# Neural-network predictions (not calculations)

an In₀.₂₅Al₀.₇₅As₀.₆₂₅Sb₀.₃₇₅/GaSb₀.₃₁₂₅As₀.₆₈₇₅ heterostructure (substrate: GaAs₀.₈₇₅Sb₀.₁₂₅(001)) was studied in ML-HSE06 with spin–orbit coupling (remark: this method failed a lab check), where its hole barrier from In₀.₂₅Al₀.₇₅As₀.₆₂₅Sb₀.₃₇₅ into GaAs₀.₆₈₇₅Sb₀.₃₁₂₅ equals -0.15 eV. Within ML-DFT (r2SCAN), the (011) Dy6 Ge2 In1 surface in No. 71 is found to have a surface formation energy of 1.17 J/m². Within ML-DFT (r2SCAN), As in Ti at 850 K is found to have an intergranular segregation free energy of -0.45 eV. Pb(111) deposited on O-terminated delafossite-structured PtCoO₂(0001) was studied in ML-r2SCAN+rVV10 (remark: this method failed a lab check), where its W_sep equals 2.15 J/m². non-crystalline Si₀.₅₄P₀.₂₇Al₀.₁₉O₂.₀₄ was studied in ML-r2SCAN+rVV10 (remark: a learned potential made the glass), where its Young's modulus E equals 64 GPa. Bi1 Ga1 K1 in No. 129 was studied in ML-r2SCAN+rVV10, where its bulk modulus B equals 19.9 GPa. Within ML-DFT (r2SCAN), Sr12Al3In2SnSb6 in Cmmm is found to have a bulk modulus B of 34.4 GPa. K3 Pb2 S6 U1 in No. 12 was studied in ML-r2SCAN+rVV10, where its effective mass (holes) equals 1.86 mₑ. Within ML-r2SCAN+rVV10, tetragonal InGaP₂(112) [zincblende (110)] with a face-centered cubic Pt(100) overlayer (remark: this method failed a lab check) is found to have a W_sep of 3.35 J/m². Nitrogen at the tellurium position in Hf2 S6 Te1 in No. 12 (in the growth limit that most favours this defect) was studied in ML-r2SCAN+rVV10 with HSE06 band edges (remark: further charges may be stable), where its formation energy (E_F = E_g/2) equals 2.08 eV. SrGd₂(PO₄)₂·2H₂O in No. 12 was studied in ML-hybrid DFT (HSE06), where its predicted energy band gap equals 6.84 eV. Sb1 Ta1 Ti2 in No. 131 was studied in ML-DFT (r2SCAN), where its bulk modulus B equals 145 GPa. the amorphous SiO₂/HfO₂ interface modified by an oxide layer of 75 at.% Yb and 25 at.% Zr on a cation basis was studied in ML-DFT (r2SCAN) (remark: a learned potential made the glass; this method failed a lab check; the HfO2 is largely crystalline), where its shift in threshold voltage equals -0.199 V. Within ML-DFT (r2SCAN), the (101̄0) I7 Se1 Ta3 surface in No. 186 is found to have an ionization potential (IP) of 5.15 eV. non-crystalline Hf₀.₃₇Te₀.₂₃Zr₀.₂La₀.₂O₁.₉ was studied in ML-DFT (r2SCAN) (remark: a learned potential made the glass), where its static dielectric constant equals 19.6. Within ML-r2SCAN+rVV10, Cr1 S5 Se1 Ta2 in No. 8 is found to have a plasma frequency of 1.81 eV.